Estimates for ideal, clean interfaces

YGe$_3$(010) on a titanium cobalt antimonide (110) substrate by ML-r2SCAN+rVV10 (remark: this method failed a lab check: work of separation) => work of separation 2.62 J/m²